Values estimated by a neural network for possibly hypothetical materials

La2CoO4 (space group P42/ncm) by ML-r2SCAN -> electronic contribution to the dielectric constant 5.07
K₂Na₄Li₃Tl₃F₁₈ (space group Fm-3m, #225) by ML-HSE06 -> electronic contribution to the dielectric constant 2.10
CdGe₃Se₄ (space group Pm, #6) by ML-r2SCAN and r2SCAN+rVV10 -> electronic contribution to the dielectric constant 12.6
Cs₄USe₄ (space group P-4, #81) by ML-HSE06 -> electronic contribution to the dielectric constant 3.73
Al4C2SeS (space group Pc) by ML-r2SCAN -> electronic contribution to the dielectric constant 6.14
SrSnO₂ (space group Pca2₁, #29) by ML-r2SCAN -> electronic contribution to the dielectric constant 4.59
B₂S₃ (space group C2, #5) by ML-HSE06 -> electronic contribution to the dielectric constant 5.00
ErFeO3 (space group Pnma) by ML-HSE06 -> electronic contribution to the dielectric constant 4.95
Al4GaFe3Cu4O16 (space group P4122) by ML-r2SCAN -> clamped-ion permittivity ε_∞ computed with the r2SCAN functional 4.89
GaAl₂SI₅ (space group P-1, #2) by ML-r2SCAN and r2SCAN+rVV10 -> electronic contribution to the dielectric constant 4.10
KRhAs2S6 (space group P21) by ML-HSE06 -> electronic contribution to the dielectric constant 6.10
Ba₂CoTaO₆ (space group Immm, #71) by ML-r2SCAN+U and HSE06 -> electronic contribution to the dielectric constant 5.32
Cs₃RbPd₂Cl₆F₂ (space group P2₁/m, #11) by ML-r2SCAN -> clamped-ion permittivity ε_∞ computed with the r2SCAN functional 2.82
MgZnO₂ (space group Pna2₁, #33) by ML-HSE06 -> electronic contribution to the dielectric constant 3.15
Na3CeBi2 (space group P-3m1) by ML-r2SCAN and HSE06 -> electronic contribution to the dielectric constant 12.5
Cd₄TeS₃ (space group Pmn2₁, #31) by ML-HSEsol -> electronic contribution to the dielectric constant 5.63
Na₃GaCl₆ (space group P-31c, #163) by ML-HSE06 -> electronic contribution to the dielectric constant 2.55
CaSiO₃ (space group C2/c, #15) by ML-r2SCAN -> electronic contribution to the dielectric constant 2.70
Ca₃Zn₃V₂TeO₁₄ (space group P321, #150) by ML-r2SCAN -> electronic contribution to the dielectric constant 3.71
SrZrTeO₆ (space group P312, #149) by ML-HSE06 -> electronic contribution to the dielectric constant 3.24
Ba₄Nb₂O₉ (space group P6₃/m, #176) by ML-r2SCAN -> clamped-ion permittivity ε_∞ computed with the r2SCAN functional 3.78
LiZn₂GaS₄ (space group I-42m, #121) by ML-r2SCAN -> clamped-ion permittivity ε_∞ computed with the r2SCAN functional 5.01
Cd₃(LaH₄)₃(LaTe₃) (space group Cmc2₁, #36) by ML-HSE06 -> electronic contribution to the dielectric constant 7.02
KCo₃O₄ (space group Fm-3m, #225) by ML-r2SCAN -> electronic contribution to the dielectric constant 6.32
ZnSnP₂ (space group P-4m2, #115) by ML-r2SCAN -> electronic contribution to the dielectric constant 10.7
Cs₃AlH₆ (space group P6₃/m, #176) by ML-r2SCAN -> electronic contribution to the dielectric constant 3.01
Mg₂SnO₄ (space group Fd-3m, #227) by ML-r2SCAN -> clamped-ion permittivity ε_∞ computed with the r2SCAN functional 3.48
LaTaO₄ (space group C2/c, #15) by ML-r2SCAN -> clamped-ion permittivity ε_∞ computed with the r2SCAN functional 4.33
Na₂AgPS₄ (space group Pmn2₁, #31) by ML-r2SCAN -> electronic contribution to the dielectric constant 4.37
Cs₃ScO₃ (space group P2₁3, #198) by ML-r2SCAN and r2SCAN+rVV10 -> electronic contribution to the dielectric constant 3.26
BGaF₆ (space group Fm-3m, #225) by ML-HSE06 -> electronic contribution to the dielectric constant 1.88
BaSr₂TeO₆ (space group P2₁/c, #14) by ML-r2SCAN -> electronic contribution to the dielectric constant 3.45